Surrogate-model predictions

AuSn (10-10) grown on Ag (111); ML-estimated r²SCAN+rVV10; work of separation (WoS) 1.52 J m-2